Properties predicted by machine learning for materials that may not exist (not simulated directly).

compound	symmetry	method	cohesive energy [eV/atom]
Ca2Ge3O8	P-4n2, tetragonal	ML-r²SCAN	5.27